Learned estimates of DFT results for real and hypothetical materials (not simulated directly):

At the ML-r²SCAN+U level, Ba2Fe2Al4O11 [C2/m] (remark: without LO-TO splitting) shows a highest-frequency Γ mode without LO–TO splitting of 928 cm⁻¹.
At the ML-r²SCAN level, La14Gd7CCl7O30 [P4/mmm] shows a predicted E_gap of 3.12 eV.
According to ML-HSEsol, Ra3AgHClBi3 [Imm2] has a ΔEf of -1.00 eV atom⁻¹.
At the ML-r²SCAN+rVV10 level, Cs2RbLa3O6 [C222] shows a bulk modulus of 63 GPa.
According to ML-r²SCAN, Y6Co2Cu3Pt4 [P4_2/mmc] has a shear elastic modulus of 35.5 GPa.
At the ML-r²SCAN level, U2GaTi3 (0001) [R-3m] shows a vacuum work function of 3.53 eV.
According to ML-r²SCAN, Cd2OSe [P3m1] has a predicted E_gap of 0.00 eV.
At the ML-DD-RSH-CAM level, an oxygen self-interstitial in BaSnW2O8 [P2_1] (remark: further charges may be stable) shows a charge-state transition level (-1/0) referenced to the VBM of 2.56 eV.
At the ML-r²SCAN+rVV10 level, ZrTaOx glass (Zr:Ta = 73:27) (remark: a learned potential made the glass) shows a Young's modulus of 127 GPa.
According to ML-r²SCAN, Ta4NbCrPt6 (01-18) [R3m] has a vacuum work function of 4.62 eV.
According to ML-r²SCAN, Ca3RuCl2F6 [C2/m] has an electron effective mass m* of 7.9 m₀.
At the ML-r²SCAN level, Cu2MnF6 [C2/m] shows a hole effective mass of 6.2 m₀.
According to ML-r²SCAN+rVV10 with HSE06 band edges, the tetragonal LaOF (001)/trigonal CaCl2 (0001) heterointerface has a VBM of the film relative to the substrate of 2.04 eV.
At the ML-r²SCAN+rVV10 level, glassy Bi–Sb (69 at.% Bi and 31 at.% Sb) (remark: a learned potential made the glass) shows a density (d) of 7.42 g cm⁻³.
According to ML-r²SCAN with HSE06's shift, SiSrYOx glass (Si:Sr:Y = 62:30:8) (remark: a learned potential made the glass; this method failed a lab check) has a predicted E_Tauc of 6.34 eV.
At the ML-r²SCAN+rVV10 level, amorphous Si52Al48 oxynitride with 43% N (remark: a learned potential made the glass) shows a formation energy per atom (E_form) of -2.20 eV atom⁻¹.
At the ML-r²SCAN+rVV10 level, amorphous Ni64Ga36 oxide (remark: a learned potential made the glass) shows a formation energy per atom (E_form) of -1.72 eV atom⁻¹.
According to ML-HSE, SrCu2P4 [P-1] has a high-frequency dielectric constant of 10.9.
According to ML-r²SCAN+rVV10, ZnBGeOx glass (Zn:B:Ge = 60:27:13) (remark: a learned potential made the glass) has a density (d) of 4.52 g cm⁻³.
According to ML-r²SCAN, a Ga3Sn gate on a-ZrO2 (remark: a learned potential made the glass) has a work of separation W_sep without relaxation of 0.65 J/m².
At the ML-r²SCAN+rVV10 level, IrCdIn [C2/c] shows a ΔEf of -0.13 eV atom⁻¹.
According to ML-r²SCAN+rVV10, single-layer antimonene/Ru (10-10) has an ideal work of separation (unrelaxed) of 3.65 J/m².
At the ML-r²SCAN+rVV10 level, amorphous Zr48Al40Ni12 oxide (remark: a learned potential made the glass) shows a density (d) of 4.69 g cm⁻³.
According to ML-r²SCAN, ZnAu2(SeO4)4 [Fdd2] has a ΔEf of -0.60 eV atom⁻¹.
At the ML-r²SCAN+rVV10 level, trigonal La2O3 (0001) deposited on tetragonal SnO2 (110) (remark: this method failed a lab check) shows a work of separation W_sep of 1.46 J/m².
According to ML-r²SCAN, Ca4Ni2Te6Pd21Rh [P-3m1] has a ΔEf of -0.44 eV atom⁻¹.
At the ML-r²SCAN level, amorphous P44Zn33Ba23 oxide (remark: a learned potential made the glass) shows a static dielectric constant of 9.1.
According to an ML model of the study of adsorption in HSE06+D4 (starting from r²SCAN's structures), the (100) surface of Rh4Pd3Si [P21] has a hydrogen adsorption energy E_ads at the HSE06-D4 level of -0.77 eV.
At the ML-r²SCAN+rVV10 level, Tl2AgUBr8 [P2/m] shows a hole effective mass of 1.65 m₀.
At the ML-r²SCAN+rVV10 with HSE06 band edges level, the tetragonal ZrO2 (001)/cubic Ba2MgWO6 (100) heterointerface shows a VBM of the film relative to the substrate of -0.87 eV.
At the ML-r²SCAN with HSE06 band edges level, Ni3Al deposited on β-Ga2O3 (100) (remark: this method failed a lab check) shows an n-type SBH of 0.21 eV.
According to ML-HSE, SrCa2Cu2Si2 [R-3m] has a predicted E_gap of 0.00 eV.